| Compound | Method | Remark | Work of separation W_sep [J/m²] |
|---|---|---|---|
| bixbyite Gd2O3(110) covered by cubic ScPt3(100) | ML-r2SCAN+rVV10 | this method failed a lab check | 1.90 |
| B1 NdSb(100) covered by chalcopyrite AgGaTe2(110) | ML-r2SCAN+rVV10 | this method failed a lab check | 0.61 |
| cubic CdF2(110) covered by tetragonal AgYTe2(100) | ML-r2SCAN+rVV10 | this method failed a lab check | 0.85 |
| orthorhombic CuTe(001) covered by hexagonal Mg(0001) | ML-r2SCAN+rVV10 | this method failed a lab check | 0.62 |
| orthorhombic InPO4(011) covered by cubic LaAlO3(110) | ML-r2SCAN+rVV10 | this method failed a lab check | 1.57 |
| cubic TiN(100) covered by cubic RbH(100) | ML-r2SCAN+rVV10 | this method failed a lab check | 0.58 |
| Pm-3m SrTiO3(110) on P-3m1 MgCl2(0001) | ML-r2SCAN+rVV10 | this method failed a lab check | 0.25 |
| monoclinic TiS3(001) covered by orthorhombic Sr2Ta2O7(010) | ML-r2SCAN+rVV10 | this method failed a lab check | 0.36 |
| SiO2(100) [P41212] covered by tetragonal ScPO4(100) | ML-r2SCAN+rVV10 | this method failed a lab check | 2.11 |
| I222 Ag2BaSnS4(001) on P63mc ZnSe(11-20) | ML-r2SCAN+rVV10 | this method failed a lab check | 0.44 |
| monoclinic Ga4GeO8(001) covered by rhombohedral LaAlO3(0001) | ML-r2SCAN+rVV10 | this method failed a lab check | 1.80 |
| orthorhombic V6Si5(010) covered by MAX-phase Ti2GaN(0001) | ML-r2SCAN+rVV10 | this method failed a lab check | 4.74 |